| Compound | Symmetry | Theory | Plasma frequency [eV] |
|---|---|---|---|
| LaCr2Si2C | P4/mmm | ML-r2SCAN meta-GGA | 2.6 |